At the ML-r2SCAN level, Mg3Ti4Au in Pmmm shows a daylight transmission at 10 nm thickness of 23.4 %. At the ML-r2SCAN+rVV10 level, RbInThCl6 in P-31c shows an electron effective mass for density of states calculations of 28 mₑ. According to ML-r2SCAN, Ta$_{4}$Sc$_{2}$Zn intermetallic in No. 152 has a phonon free energy F$_{ph}$(298 K) of -33 meV atom⁻¹. At the ML-r2SCAN shifted to the HSE06 gap level, yttrium magnesium titanium telluride (YMg$_{2}$Ti$_{3}$Te$_{8}$) in No. 166 shows a long-wavelength Δn of 0.168.